Neural-network predictions for known or invented materials (not calculations).

ML-HSE06 + SOC run on In0.0625Al0.375Ga0.5625As/GaAs on AlAs0.0625P0.9375(110) (remark: this method failed a lab check) finished: conduction-band offset (GaAs minus In0.0625Al0.375Ga0.5625As) = 0.1 eV
ML-r2SCAN+rVV10 run on Bi (0001) coating on Ta-terminated TaB2 (0001) (remark: this method failed a lab check) finished: separation work = 1.8 J m⁻²
ML-r2SCAN+U run on cubic Ni2SnO4 (space group No. 227) finished: formation energy from the elements = -1.5 eV/atom
ML-r2SCAN+rVV10 run on tetragonal Cd14TiTe16(110) surface (space group No. 121) finished: E_vac − E_VBM = 5.4 eV
ML-r2SCAN+rVV10 run on Ba12Gd2Si3Te7S2 (space group I-42d), neutral Te vacancy, Te-rich finished: formation energy = 4.5 eV
ML-HSE06 run on KCuCO3 (space group Ibca), F on O's site (remark: further charges may be stable) finished: (0/1+) defect level above the top of the valence band = 1.6 eV
ML-r2SCAN run on orthorhombic YHfNi4Si2 (space group No. 38) finished: bare plasma frequency ωpl = 3.3 eV
ML-RPBE run on hexagonal CoNb4S8(0001) surface (space group No. 194) finished: ΔE_H (RPBE) = 0.1 eV
ML-r2SCAN run on (B,Ca)Ox-inserted amorphous SiO2/HfO2 at a cation dose of 3.6×10¹⁴ cm⁻² (50% B, 50% Ca) (remark: a learned potential made the glass; this method failed a lab check; the HfO2 is largely crystalline) finished: Vt shift = -0.60 V
ML-r2SCAN+rVV10 run on CaHI in bilayer form (remark: this method failed a lab check) finished: work of adhesion (Wad) = 0.23 J m⁻²
ML-HSE06 run on NiMn2SnO6 (space group P1) finished: high-frequency relative permittivity = 5.6
ML-r2SCAN+D4 run on monoclinic HfSe3(001) surface (space group No. 11) finished: E_vac − E_VBM = 5.6 eV
ML-r2SCAN+rVV10 with HSE06 band edges run on Nb (111) deposited on MgO (100) (remark: this method failed a lab check) finished: ΦBn = 2.3 eV
ML-r2SCAN run on monoclinic SrGe(NbO4)2 (space group No. 12) finished: shear modulus = 38 GPa
ML-r2SCAN+rVV10 run on tetragonal PdC4O4(111) surface (space group No. 140) finished: E_vac − E_VBM = 6.6 eV
ML-HSE06 run on monoclinic RbC4O3SF9 (space group No. 14) finished: estimated energy gap = 7.9 eV